Approximate values from a learned model for known or invented materials:

Q: What does ML-r2SCAN+rVV10 with HSE06 band edges give for Fm-3m CrN(100) on F-43m ZnSe(110)?
A: The valence-band edge of the film above that of the substrate is 0.67 eV.

Task: estimate the ML-r2SCAN meta-GGA result for (Mo,P)Ox-inserted amorphous SiO2/HfO2 (inserted cations: 50% Mo, 50% P) (remark: a learned potential made the glass; this method failed a lab check; the HfO2 is largely crystalline).
Answer: gate threshold voltage shift -0.358 V

Q: What does ML-r2SCAN+rVV10 give for GaNaP2Sn (#160)?
A: The CBM effective mass is 0.258 m₀.

Task: estimate the ML-r2SCAN+U result for O25Pa9V (#82) (remark: without LO-TO splitting).
Answer: top zone-centre optical mode 802 cm⁻¹

Task: estimate the ML model of an optimally tuned hybrid with spin-orbit coupling result for CsGeS4 (#31).
Answer: estimated bandgap energy 3.93 eV

Task: estimate the ML-HSE06 hybrid DFT result for an O monovacancy (V(O)) in C12H10Cl2N2O2 (#2) (remark: further charges may be stable).
Answer: (0/−) defect level above the top of the valence band 3.41 eV

Q: What does ML-r2SCAN+rVV10 give for the (100) surface of Fr2IrCl6 (Fm-3m)?
A: The E_surf is 0.20 J/m².

Q: What does ML-r2SCAN meta-GGA give for InNi6Sc12 (#204)?
A: The estimated bandgap energy is 0.00 eV.

Task: estimate the ML-r2SCAN meta-GGA result for Cs10Rh7Zn5 (#166).
Answer: K0 18.0 GPa

Task: estimate the ML-r2SCAN meta-GGA result for Zn7Sn(O2)8 (R-3).
Answer: electronic contribution to the dielectric constant from r2SCAN 4.16

Q: What does ML-r2SCAN+rVV10 give for I5Sc2WY3 (#216)?
A: The K0 is 38.3 GPa.

Q: What does ML-r2SCAN meta-GGA give for Li2NbO7PbSc (#102) (remark: without LO-TO splitting)?
A: The top zone-centre optical mode is 760 cm⁻¹.

Task: estimate the ML-HSE06 with spin–orbit coupling result for the junction between In0.375Ga0.625As0.4375Sb0.5625 and InAsP (12.5% P), strained to In0.125Al0.875Sb (001) (remark: this method failed a lab check).
Answer: valence-band edge of the first layer above that of the second layer 0.39 eV

Q: What does ML-r2SCAN meta-GGA give for CdGe2N2(221) surface (#127)?
A: The E_surf is 0.59 J/m².

Q: What does ML-r2SCAN meta-GGA give for non-crystalline Ga18Ge30Sb32Se20 (remark: a learned potential made the glass)?
A: The ε(0) is 26.1.

Task: estimate the ML-r2SCAN with HSE06 band edges result for a Nd-on-Cs antisite defect (Nd(Cs)) in Cs3Mo3NdO12 (#62) (growth conditions most conducive to defect formation) (remark: further charges may be stable).
Answer: ΔHf (EF = E_VBM + Eg/2) -0.03 eV

Task: estimate the ML model of the study of a defect (r2SCAN, against HSE06's band edges, with one trapped carrier's self-interaction removed) result for Br incorporated on the O sublattice (Br(O)) in Ag3In2O12P3 (#230) (remark: further charges may be stable).
Answer: defect formation energy at mid-gap under the most favorable growth conditions 3.04 eV

Q: What does ML-HSE06 hybrid DFT give for HP3Sr5(10-11) surface (#193) (from the bulk band edges)?
A: The ionization energy is 2.87 eV.

Task: estimate the ML-r2SCAN+rVV10 with HSE06 band edges result for cubic RbMnF3(110) covered by tetragonal NbP(001) (remark: this method failed a lab check).
Answer: Ec − EF at the interface 2.47 eV

Task: estimate the ML-r2SCAN+rVV10 result for non-crystalline (Nb2O5)0.96(B2O3)0.04 (remark: a learned potential made the glass).
Answer: modulus of elasticity in tension 63 GPa

Task: estimate the ML-r2SCAN meta-GGA result for CaZr2Pt2 (I4/mmm).
Answer: ħω_p 3.61 eV

Q: What does ML-r2SCAN meta-GGA give for AsS4Tm5 (#71)?
A: The ħω_p is 6.09 eV.

Task: estimate the ML-r2SCAN+rVV10 result for Hf2In3N7Nb9 (#99).
Answer: formation enthalpy -1.08 eV atom⁻¹

Task: estimate the ML-r2SCAN+rVV10 result for non-crystalline (La2O3)0.448(SiO2)0.284(HfO2)0.224(Al2O3)0.045 (remark: a learned potential made the glass).
Answer: mass density 6.00 g/cm3